# Neural-network predictions for materials that may not exist

Crystal; Symmetry; Method; Result
monoclinic Ga2O3(100) with a rhombohedral Ga3PO7(11-20) overlayer; -; ML-r2SCAN+rVV10 with HSE06 band edges; valence offset (film less substrate) -0.13 eV
PdFrCs2O2; #58; ML-DFT-HSE06; estimated band gap 1.50 eV
(011)-oriented Mo2Te3Se surface; #64; an ML model of the study of adsorption in HSE06+D4 (starting from r2SCAN+rVV10's structures); adsorption energy of CO by HSE06+D4 -1.16 eV
SnIn6Ca; #123; ML-DFT-r2SCAN; bulk modulus 42.1 GPa